{"formula": "amorphous silicon magnesium strontium oxynitride (Mg/(Si+Mg+Sr) = 0.31, Sr/(Si+Mg+Sr) = 0.22, N/(N+O) = 0.21)", "xc": "an ML model of a learned potential", "density [g/cm³]": 3.23}
{"formula": "amorphous silicon yttrium titanium oxynitride (Y/(Si+Y+Ti) = 0.32, Ti/(Si+Y+Ti) = 0.11, N/(N+O) = 0.14)", "xc": "an ML model of a learned potential", "density [g/cm³]": 3.51}
{"formula": "amorphous aluminum silicon oxynitride (Si/(Al+Si) = 0.35, N/(N+O) = 0.1)", "xc": "an ML model of a learned potential", "density [g/cm³]": 2.73}
{"formula": "amorphous silicon magnesium oxynitride (Mg/(Si+Mg) = 0.32, N/(N+O) = 0.29)", "xc": "an ML model of a learned potential", "density [g/cm³]": 2.68}
{"formula": "amorphous silicon scandium magnesium oxynitride (Sc/(Si+Sc+Mg) = 0.15, Mg/(Si+Sc+Mg) = 0.08, N/(N+O) = 0.29)", "xc": "an ML model of a learned potential", "density [g/cm³]": 2.74}
{"formula": "amorphous Al0.81Ta0.19O1.69", "xc": "an ML model of a learned potential", "density [g/cm³]": 4.26}
{"formula": "amorphous aluminum silicon oxynitride (Si/(Al+Si) = 0.37, N/(N+O) = 0.08)", "xc": "an ML model of a learned potential", "density [g/cm³]": 2.70}
{"formula": "amorphous Si0.51Mg0.29Sc0.2O1.61", "xc": "an ML model of a learned potential", "density [g/cm³]": 2.75}
{"formula": "amorphous Si0.1As0.3Sb0.15Te0.07S0.38", "xc": "an ML model of a learned potential", "density [g/cm³]": 3.66}
{"formula": "amorphous Ge0.23Te0.44S0.33", "xc": "an ML model of a learned potential", "density [g/cm³]": 4.23}
{"formula": "amorphous Si0.56Al0.27Y0.17O1.78", "xc": "an ML model of a learned potential", "density [g/cm³]": 2.86}
{"formula": "amorphous Al61Sb39 oxynitride with 14% N", "xc": "an ML model of a learned potential", "density [g/cm³]": 4.10}
{"formula": "amorphous Ge0.56Si0.44", "xc": "an ML model of a learned potential", "density [g/cm³]": 4.37}
{"formula": "amorphous Ge0.32Te0.38Se0.3", "xc": "an ML model of a learned potential", "density [g/cm³]": 4.78}
{"formula": "amorphous Si86Y6S5Ta3 oxide", "xc": "an ML model of a learned potential", "density [g/cm³]": 2.51}
{"formula": "amorphous As17Ga5Te78", "xc": "an ML model of a learned potential", "density [g/cm³]": 5.61}
{"formula": "amorphous Si68La25Ta7 oxynitride with 33% N", "xc": "an ML model of a learned potential", "density [g/cm³]": 4.19}
{"formula": "amorphous Si0.6Al0.23Mg0.17O1.715", "xc": "an ML model of a learned potential", "density [g/cm³]": 2.42}
{"formula": "amorphous Ge33Te45S22", "xc": "an ML model of a learned potential", "density [g/cm³]": 4.58}
{"formula": "amorphous Al0.55Nb0.29Si0.16O1.87", "xc": "an ML model of a learned potential", "density [g/cm³]": 3.51}
{"formula": "amorphous silicon scandium oxynitride (Sc/(Si+Sc) = 0.28, N/(N+O) = 0.09)", "xc": "an ML model of a learned potential", "density [g/cm³]": 2.65}
{"formula": "amorphous Ti73Si22Mg5 oxynitride with 36% N", "xc": "an ML model of a learned potential", "density [g/cm³]": 4.07}
{"formula": "amorphous silicon strontium scandium oxynitride (Sr/(Si+Sr+Sc) = 0.21, Sc/(Si+Sr+Sc) = 0.17, N/(N+O) = 0.07)", "xc": "an ML model of a learned potential", "density [g/cm³]": 3.07}
{"formula": "amorphous silicon magnesium titanium oxynitride (Mg/(Si+Mg+Ti) = 0.29, Ti/(Si+Mg+Ti) = 0.05, N/(N+O) = 0.09)", "xc": "an ML model of a learned potential", "density [g/cm³]": 2.53}